Estimates for ideal, clean interfaces

tantalum carbide (100)/Nb4N5(100) stack by ML-predicted r2SCAN+rVV10 => interface separation energy 2 J/m²